Approximate values: calculated results with some random noise added.

The approximate r2SCAN with HSE06 band edges value of the electron barrier for the RhGe–6H-SiC(0001) interface (remark: this method failed its lab check) is 1.31 eV.
The approximate r2SCAN functional places the energy relative to the main interface site (in place of In, in the fourth atomic layer of In0.5Ga0.5P) for substitutional Zn on the Al, Ga or In site at the In0.5Al0.5P/In0.5Ga0.5P(001) heterointerface (1.55×10¹⁴ per cm²) at 0.06 eV.
For substitutional Mg on the Ga or In site at the In0.5Ga0.5P/GaAs(001) heterointerface (0.78×10¹⁴ per cm²), we find the approximate r2SCAN segregation energy (from the interior of GaAs) to be about -0.03 eV.
What does approximate HSE06 (Ansatz, on a learned potential's structure, mesh ang: 24) give for the segregation energy per defect of a Σ5(310) GB in W with interstitial C at site 1? about -2.86 eV.
For As diffusing interstitially in SnO2 (P4_2/mnm, rutile, 3+ charge state) (remark: r2SCAN's barrier changed by -0.36 eV from the smaller supercell to the larger, so it may not be converged in the cell's size), we find the approximate HSE06 migration barrier (in all three dimensions) to be about 1.2 eV.
Applied to a Sn_Ge-F_i pair in zinc blende Si0.5Ge0.5 (F-43m, an ordered alloy) (remark: Sn_Ge–F_i(0) may not be converged), approximate HSE06 gives the metastable transition level above valence band (+1/0) as about 0.28 eV.
With the approximate r2SCAN functional, the migration barrier (along [1 0 1]) for Cr diffusing interstitially in HfO2 (P2_1/c, monoclinic, 3+ charge state, unpaired electrons: 3) works out to 2.3 eV.
At the approximate r2SCAN level, the segregation energy at the deepest site for F in Ru at 650 K is about -1.83 eV.
When Au on Si's site next to interstitial Mn in diamond cubic Si (Fd-3m) is treated with approximate HSE06, the transition level above valence band (0/-1) is about 0.81 eV.
The predicted electron barrier from the first layer into the second for La0.5Y0.5Sc0.75Lu0.25O3/PbZrO3 on La0.5Y0.5Sc0.75Lu0.25O3(001) (remark: this method failed a lab check: barrier for electrons), using approximate dielectric-dependent hybrid + spin-orbit coupling, is about -2.42 eV.
The electron barrier from the lower sheet into the upper for MoSeS on Bi2Te3, according to approximate r2SCAN+rVV10 with HSE06 band edges, is 0.31 eV.
For AgScSe2(10-10) [P-3m1] grown on Li2O(111) [Fm-3m], the work of separation at the approximate r2SCAN+rVV10 level of theory is 0.4 J/m².
Next is a F_O-V_Si pair in quartz (SiO2) (P3_221), where approximate HSE06 puts the binding energy (positive if they attract) (F_O(+1) + v_Si(0) → F_O–v_Si(+1)) at 3.2 eV.
We report the approximate HSE06 binding energy (positive if they attract) (between neutral defects) for Ga on Zn's site next to interstitial H in wurtzite ZnO (P63mc) as about -0.30 eV.
The migration barrier (along [0 0 1]) that approximate HSE06 assigns to vanadium diffusing interstitially in Si2N2O (Cmc2_1, orthorhombic, 2+ charge state, unpaired electrons: 3) is 0.80 eV.
With the approximate r2SCAN functional, the segregation energy (from the interior of Si0.5Ge0.5) for Al_Ge or Al_Si at the Si0.5Ge0.5/Si(111) interface (1.95×10¹⁴ per cm²) (remark: the alloy is an ordered stand-in) works out to 0.10 eV.
The approximate HSE06 + spin-orbit coupling prediction for the segregation energy from the bulk of a-Ti0.50Si0.50/Si (contact sample 14, dopant: B_Si, plane 2, site 1, NN: 4 Si) is about -0.96 eV.
